NiMn₄Cu₁₁ (I4/mmm) by ML-r²SCAN → net magnetization 0.55 μB/atom